Estimates for ideal, clean interfaces

According to estimated r2SCAN+rVV10, Pm-3m PrB6(111) on Fm-3m RbBr(100) (remark: this method failed a lab check: work of separation) has a work of separation of 0.36 J/m².
According to estimated r2SCAN+rVV10, a WSi$_2$ (101)/cubic ZnS (110) stack (remark: this method failed a lab check: work of separation) has a work of separation of 1.23 J/m².
According to estimated r2SCAN+rVV10, P63mc Ru7B3(10-10) on R-3m RbHoO2(10-14) (remark: this method failed a lab check: work of separation) has a work of separation of 1.59 J/m².
At the estimated r2SCAN+rVV10 level, a Na (111)/Cu (100) stack shows a work of separation of 1.23 J/m².
At the estimated r2SCAN+rVV10 level, an YCu$_5$ (10$\bar{1}$0)/Tl$_2$O (0001) stack (remark: this method failed a lab check: work of separation) shows a work of separation of 1.12 J/m².
At the estimated r2SCAN+rVV10 level, a Ni$_2$Si (100)/triclinic HfZrO$_4$ (001) [baddeleyite (001)] stack (remark: this method failed a lab check: work of separation) shows a work of separation of 1.82 J/m².
According to estimated r2SCAN+rVV10, a NbAs (101)/K$_2$PdCl$_6$ (111) stack (remark: this method failed a lab check: work of separation) has a work of separation of 1.81 J/m².
At the estimated r2SCAN+rVV10 level, a Ta$_2$N (10$\bar{1}$0)/CdP$_2$ (010) stack (remark: this method failed a lab check: work of separation) shows a work of separation of 2.41 J/m².
At the estimated r2SCAN+rVV10 level, R-3m SrCN2(11-20) on F-43m GaAs(110) shows a work of separation of 0.8 J/m².
According to estimated r2SCAN+rVV10, a Rb$_2$HgO$_2$ (001)/KErS$_2$ (0001) stack has a work of separation of 0.51 J/m².
According to estimated r2SCAN+rVV10, Fd-3m YRh2(100) on Fm-3m Au(100) has a work of separation of 3.59 J/m².
At the estimated r2SCAN+rVV10 level, Ni(111) on B-ended VB2(0001) (aluminium diboride structure) (remark: this method has passed no lab check, and failed one on pairs that react) shows a work of separation of 4.89 J/m².
At the estimated r2SCAN+rVV10 level, the interface between Re (0001) and Ti$_2$N (110) (anti-rutile structure) (remark: this method has passed no lab check, and failed one on pairs that react) shows a work of separation of 3.8 J/m².
At the estimated r2SCAN+rVV10 level, an Y$_5$Ge$_3$ (0001)/V (111) stack shows a work of separation of 2.87 J/m².
According to estimated r2SCAN+rVV10, a Ti$_3$InN (100)/MoSe$_2$ (0001) stack (remark: this method failed a lab check: work of separation) has a work of separation of 1.19 J/m².
According to estimated r2SCAN+rVV10, a CsS (010)/MgBr$_2$ (0001) stack has a work of separation of 0.17 J/m².